Estimates, from a fitted model

# ML-estimated band gap [electronvolts]; ML-estimated melting point T_m [K]; ML-estimated polycrystalline Young's modulus [GPa]
LiH₄BrO₂, 5.94 520 26.2
Ge₀.₅₆Sn₀.₄₄S, 1.37 910 48.1
CuIn0.9Sn0.1S2, 1.47 1300 67
Cu₀.₉₆Ag₀.₀₄Hg₂GaS₄, 1.11 1200 63
yttrium zinc gallium selenide Y₃ZnGaSe₇ (P6₃, No. 173), 2.14 1400 74
SrLa2Te5O14, 3.83 1200 67
Na₂Sr₃Si₅Ru₃O₂₀, 2.01 1600 115
Cs3Nd0.02Nb1.98AsSe11, 1.39 940 23.3
Rb₁₅SrI₃O₁₉, 2.96 1100 47.0
CeAl₂GeS₆, 2.24 1400 62
Cu₂Ge₀.₆Si₀.₄S₃, 1.91 1200 89
Mg₃Sb₁.₉₈Te₀.₀₂, 0.85 1300 39.9
Rb₂Fe₃PS₆, 1.22 1100 33.7
Cs₀.₂Zn₀.₈SnGaN₃, 1.96 1600 194
K₂MgGeTe₄ (I4̄, No. 82), 1.38 1000 23.3
Zr₃Ti₂Br₂N₆, 1.57 1900 134
Na₂Si₂Zn₃S₈, 3.72 1100 48.1
Tm(CuS)₃, 1.62 1400 89
Ba0.25Sr0.75F2, 10.46 1600 81
K₃HS, 3.77 910 28.9
calcium chromium oxide Ca₅Cr₁₄O₂₆, 2.55 2300 252
LiSb(AsS3)2, 1.91 700 30.6
K₃Ga₃Ge₇Te₂₀, 0.95 800 27.3
Cd2GeSe4, 1.83 1100 45.0
Sr₃Fe₂O₅Cl₁.₉₈S₀.₀₂, 2.17 1600 103
EuGe₂S₃, 1.52 1100 62
Li₂SiSO₆, 8.15 1100 105
strontium lanthanum neodymium selenide SrLa₁.₉₅Nd₀.₀₅Se₄, 2.15 1900 74
Cs₂Sn₂S₄.₉Te₀.₁, 2.50 950 23.3
Al₂SnGe₀.₁₅Zr₀.₈₅O₆, 3.93 1600 161
vanadium mercury selenide VHgSe (P2₁/c, No. 14), 0.78 1300 67
Sb₁.₉₉Co₀.₀₁S₃, 1.69 820 38.0